Zr6Si23 (space group Fm-3m) by ML-DFT (r2SCAN) => phonon contribution to the Helmholtz free energy (T = 1000 K) -274 meV atom⁻¹
Sr6Pd2In (space group Immm) by ML-DFT (r2SCAN) => elastic constant C11 41 GPa
monoclinic Ba2BiTaO6, oxygen-site rhodium, in the growth environment that most promotes this defect by ML-r2SCAN with HSE06 band edges (remark: further charges may be stable) => charge-state +2 formation energy (E_F at the VB maximum) 1.79 eV
CdNiS2 (space group P4/nmm), neutral Cd vacancy, Cd-rich by ML-DFT (r2SCAN) => change in total magnetic moment 0.01 μ_B
WFeAl2As2 (space group F222) by ML-DFT (r2SCAN) => estimated lowest direct bandgap 0.52 eV
CuZn2GaSe4 (space group I-42m), interstitial H, in the growth that favours it most by ML-r2SCAN with HSE06 band edges (remark: further charges may be stable) => charge-state -1 formation energy (E_F at the VB maximum) 3.46 eV
KBa8Ga18As4Au10 (space group P4mm) by ML-r2SCAN+rVV10 => reflectance at a wavelength of 650 nm 53.2 %
V3N2 (space group R-3m) by ML-r2SCAN+rVV10 => μ_0M_s 0.010 T
Fm-3m KF(100) on P4/nmm BiOF(001) by ML-r2SCAN+rVV10 with HSE06 band edges => conduction-band offset (KF minus BiOF) 3.04 eV
NaMg2AlS4 (space group I-42m) by ML-DFT (r2SCAN) => largest longitudinal component of the piezoelectric stress tensor in any direction 0.33 C/m2
ScMn4Sn (space group C2/c) by ML-DFT (r2SCAN) => DFT+SOC formation energy -0.09 eV per atom
Ta0.86Zr0.07Al0.05Si0.02Ox glass by ML-r2SCAN+rVV10 (remark: a learned potential made the glass) => mean bond length ⟨d⟩ 1.955 Å
HfSiSnC (space group P63mc) by ML-DFT (r2SCAN) => elastic constant C44 57.4 GPa
amorphous Co77Nb7Fe16 by ML-DFT (r2SCAN) (remark: a learned potential made the glass) => mean number of nearest neighbours 12.7
YCuMnTe3 (space group Cmcm), interstitial tellurium, in the growth environment that most promotes this defect by ML-r2SCAN+rVV10 with HSE06 band edges (remark: further charges may be stable) => charge-state -1 formation energy (E_F at the VB maximum) 2.92 eV
Sc2Be2Ga3 (space group R-3m) by ML-DFT (r2SCAN) => ε_2 at 1 eV excluding the intraband (Drude) term 27.3
CaTh2Ga5Hg4 (space group P-62m) by ML-DFT (r2SCAN) => mass density 10.1 g/cm^3
TiRh3Te2 (space group P4/mmm) by ML-DFT (r2SCAN) => shear wave velocity 1.94 km s⁻¹
BaAuAl3 (space group I4mm) by ML-DFT (r2SCAN) => T_D 294 K
Sc8Mn8B9C3 (space group C2/m) by ML-DFT (r2SCAN) => real dielectric function ε_1(633 nm) 4.8
Cu2IrZn4 (space group I4/mmm) by ML-DFT (r2SCAN) => T_D 327 K
VCo9Al2 (space group P4/mmm) by ML-DFT (r2SCAN) => ε_2 at 0.75 eV excluding the intraband (Drude) term 56
ScPd2Si (space group Pnma) by ML-DFT (r2SCAN) => real dielectric function ε_1(633 nm) 2.2
Os(0001) on Nb2O5(100) (B-type pentoxide structure) by ML-r2SCAN+rVV10 => separation between the metal and substrate slabs 1.94 Å
Al2GeO4F2 (space group Pnma), (100) surface, from the bulk band edges by ML-hybrid DFT (HSE06) => E_vac − E_CBM 4.65 eV
ReFe2Pd2 (space group C2/m) by ML-DFT (r2SCAN) => best-axis ρλ 11.9 ×10⁻¹⁶ Ω m²
HfSc2Ti3Rh6 (space group Cmcm) by ML-DFT (r2SCAN) => hydrostatic bulk modulus 176 GPa
Ba3Cu2As4 (space group C2/m) by ML-r2SCAN+rVV10 => density of states at the Fermi level with spin-orbit coupling 0.150 per eV per atom
Se0.48Zr0.4Sb0.12 glass by ML-r2SCAN+rVV10 (remark: a learned potential made the glass) => mean bond length ⟨d⟩ 2.706 Å
AgAu4 (space group I4/m) by ML-DFT (r2SCAN) => cohesive energy of the solid 3.36 eV per atom
Mg5Tl2Ga (space group I4/mcm) by ML-DFT (r2SCAN) => ρλ along the worst axis 17.7 ×10⁻¹⁶ Ω m²
Mo3NbO8 (space group Pc) by ML-r2SCAN+U shifted to the HSE06 gap => 589 nm birefringence 0.59